Learned estimates of DFT results for known or invented materials (not simulated directly)

According to ML-r²SCAN+U, cubic KMn2(PO4)3 in No. 198 (300 K) has a τ_median of heat-conducting phonons of 4.0 ps. According to ML-r²SCAN+U, triclinic BiMn(SbO3)2 in No. 2 (300 K) has a τ_median of heat-conducting phonons of 8 ps.